## monoclinic CrSi23O48 (space group #5), O vacancy
ML-HSE results
remark: further charges may be stable
(0/+) charge transition level above the VBM: 1.65 eV

## rhombohedral BaNi(PbO3)2 (space group #148), native Ba interstitial
ML-HSE results
remark: further charges may be stable
(0/+) charge transition level above the VBM: 2.19 eV

## Ra5Al3GaP8 (space group P1), P vacancy
ML-HSE results
remark: further charges may be stable
(0/+) charge transition level above the VBM: 1.19 eV

## monoclinic WO(V2O7) (space group #12), Re on the W site
ML-HSE results
remark: further charges may be stable
(0/+) charge transition level above the VBM: 1.86 eV